According to an ML model of the study of a defect (r2SCAN, against HSE06's band edges), C_Si in monoclinic Gd2Si2O7 in C2/m (remark: further charges may be stable) has a defect formation energy for a midgap Fermi level, minimized over the allowed atomic chemical potentials of 2.66 eV. At the ML model of the study of adsorption in HSE06 (starting from r2SCAN+rVV10's structures) level, the (0001) face of hexagonal titanium chromium indium sulfide TiCr2In2S2 in P63/mmc shows a ΔE_O* (HSE06) of -0.29 eV. According to ML-HSEsol, orthorhombic strontium thulium sulfide SrTm2S4 in Pnma (remark: 4f levels left out) has a predicted bandgap energy of 2.67 eV. At the ML-HSE06 level, the (100) face of monoclinic AgMo3O14P2 in P21/m (from the bulk band edges) shows an ionization energy of 7.18 eV. According to ML-r2SCAN, monoclinic GeTcO4 in P21/c has an effective mass (holes) of 3.3 m₀. At the ML-r2SCAN level, BaLu2O4 in Pnma (remark: without LO-TO splitting) shows a highest-frequency Γ mode without LO–TO splitting of 585 1/cm. At the ML-r2SCAN+rVV10 level, monoclinic scandium zirconium nitride ScZr3N5 in C2/m shows a predicted bandgap energy of 0.64 eV. According to ML-r2SCAN with hybrid band edges, a Nb0.6Ge0.4O2.3/GaN stack (remark: a learned potential made the glass; this method failed a lab check) has a ΔEc (barrier for electrons) of 1.10 eV. According to ML-r2SCAN+rVV10, Pm-3m ScAl3(111) on P63/mmc SrIn2P2(0001) (remark: this method failed a lab check) has a work per unit area to separate the interface into two free surfaces of 1.80 J m-2. According to ML-r2SCAN, hexagonal SnCa2SrTe2O2 in P63mc (remark: without LO-TO splitting) has a highest-frequency Γ mode without LO–TO splitting of 527 1/cm. According to ML-r2SCAN, tetragonal PdAg4Zn3ScMg10La in P4/nmm has a ρ(300 K) of 20.5 uOhm cm. At the ML-r2SCAN with HSE06's shift level, amorphous Ti56C24Mg20 oxide (remark: a learned potential made the glass; this method failed a lab check) shows a predicted optical band gap Eg from the Tauc plot of 4.15 eV. At the ML-r2SCAN+rVV10 level, the (102) face of triclinic GeSb2Se6 in P-1 (from the bulk band edges) shows an ionization energy of 5.55 eV. At the ML-r2SCAN level, the (150) face of orthorhombic Ra-La compound RaLa in Cmcm shows an electron work function of 2.48 eV. At the ML-r2SCAN+rVV10 level, amorphous Te0.45Si0.39Sb0.1In0.06 (remark: a learned potential made the glass) shows a mass density (ρ) of 4.59 g/cm³. According to ML-r2SCAN, amorphous zinc aluminum oxynitride (Al/(Zn+Al) = 0.4, N/(N+O) = 0.2) (remark: a learned potential made the glass) has a static dielectric constant ε0 of 11.0. According to ML-r2SCAN, amorphous Ga0.59Co0.22C0.1P0.09 (remark: a learned potential made the glass) has a mass density (ρ) of 6.53 g/cm³. At the ML-r2SCAN+rVV10 level, amorphous Ge51S45P4 (remark: a learned potential made the glass) shows a mass density (ρ) of 3.74 g/cm³. At the ML-r2SCAN level, monoclinic SrBaGeAs2O8 in P2/c shows a B0 of 52 GPa. According to ML-HSE06, ZnAlGaTeSe3 in P1 has a high-frequency dielectric constant ε∞ of 6.50. According to ML-PBEsol+SOC, cubic cobalt palladium selenide Co2PdSe4 in Fd-3m has a ρ(300 K) of 62 uOhm cm. According to ML-r2SCAN, the interface between Sn3Re and HfO2, with 2 O/nm² at the interface (remark: a learned potential made the glass) has an unrelaxed W_sep of 1.25 J m-2. At the ML-r2SCAN level, monoclinic Sn-Ni-Ru compound Sn2Ni3Ru in P21 shows an ωp of 2.34 eV. At the ML-r2SCAN level, trigonal AgFeGeF6 in P-31c shows a formation enthalpy of -2.14 eV per atom.